Machine-learning estimates, not calculations

Pnma PtSi(011) on Pc Ag2ZnSiO4(010) | ML-estimated r2SCAN+rVV10 (remark: this method failed a lab check: work of separation) | work of separation: 2.4 J/m²